Output of a DFT surrogate for materials that may not exist

| formula | method | remark | n-type SBH [eV] |
|---|---|---|---|
| Hf2Pd in contact with CdZnTe2(001) | ML-r2SCAN with HSE06 band edges | this method failed a lab check | 0.65 |
| W2B on H-terminated diamond(001) | ML-r2SCAN with HSE06 band edges | this method failed a lab check | 4.84 |
| Y2Au in contact with c-BN(001) | ML-r2SCAN with HSE06 band edges | this method failed a lab check | 3.44 |
| Mo on GaN(000-1) | ML-r2SCAN with HSE06 band edges | this method failed a lab check | 1.06 |